A fitted model's guesses for known or invented materials:

MnZn2Rb3F9 [P-3m1, No. 164]; ML-r2SCAN+U; electron band mass: 0.5 m_e
NbP2O7 [P21, No. 4]; ML-r²SCAN; electron band mass: 4 m_e
C19H17IrS [P-1]; ML-r2SCAN+rVV10; electron band mass: 6 m_e
Ga2S3 [Imm2]; ML-r²SCAN; electron band mass: 0.3 m_e
TlCs7SbTe4F23 [P1, No. 1]; ML-r2SCAN+rVV10; electron band mass: 5 m_e
Rb2CdZn2O4 [C2/m]; ML-r²SCAN; electron band mass: 0.3 m_e
Cs4Co4RhO11 [I4]; ML-r²SCAN; electron band mass: 17 m_e
C4Li12CoO9 [Cc, No. 9]; ML-r2SCAN+U+rVV10; electron band mass: 13 m_e
OsBe8Zn7S16 [P1, No. 1]; ML-r²SCAN; electron band mass: 5 m_e
ZnBaS2 [P2/m, No. 10], carriers: electrons; ML-HSE06 with spin-orbit coupling where it matters, over all directions; electron band mass: 0.4 m_e
CoFe2GaO6 [Ccce, No. 68]; ML-r2SCAN+U; electron band mass: 5 m_e
LiCa2AcSe4 [P2/m]; ML-r2SCAN+rVV10; electron band mass: 0.5 m_e
GaRaF5 [Cmcm, No. 63]; ML-r²SCAN; electron band mass: 0.5 m_e
AgCu2PO4 [P2/c]; ML-HSE06 with spin-orbit coupling where it matters, over all directions; electron band mass: 0.7 m_e
CaSm3O13As3 [P21/m, No. 11]; ML-r²SCAN; electron band mass: 0.5 m_e
AmRb4AsCl12 [P-62m, No. 189]; ML-r2SCAN+rVV10; electron band mass: 4 m_e